Surrogate-model predictions

estimated r2SCAN+rVV10 run on MoC(10-10) [P-6m2]/Ac(111) [Fm-3m] finished: work of separation per unit area = 3.44 J/m^2